Crystal; Space group; Case; Method; Remark; Result
SrMgO2; P4/nmm; -; ML-DFT (r2SCAN); without LO-TO splitting; highest zone-center phonon 606 cm-1
melt-quenched amorphous Te42In35Se13Ge10; -; -; ML-r²SCAN with HSE06's shift; "a learned potential made the glass; this method failed a lab check"; estimated Tauc gap 0.75 eV
Ga2Ba3Sb4; C2/m, #12; -; ML-r²SCAN+rVV10; -; plasma frequency 1.11 eV
amorphous Ti80B10Ta10; -; -; ML-DFT (r2SCAN); a learned potential made the glass; formation energy 0.02 eV/atom
V dissolved in Al at 600 K; -; -; ML-DFT (r2SCAN); -; free energy of segregation to grain boundaries -0.22 eV
P63mc ZnO(11-20) on I-4 Cu2ZnSnS4(001); -; -; ML-r²SCAN+rVV10 with HSE06 band edges; -; valence offset (film less substrate) -1.25 eV
Ga3Y3Ge2; Cmcm, #63; -; ML-DFT (r2SCAN); without LO-TO splitting; highest zone-center phonon 252 cm-1
CdY4Te2; Cmcm, #63; (012) surface plane; ML-r²SCAN+rVV10; -; work function 3.29 eV